Estimates for ideal, clean interfaces

1. Pnnm CrB4(101) on Pm-3m SrHg(100): surrogate r2SCAN+rVV10 work of separation (WoS) 2.49 J m⁻²
2. Fm-3m PbS(100) on R-3m CuCrO2(01-12): surrogate r2SCAN+rVV10 work of separation (WoS) 0.72 J m⁻²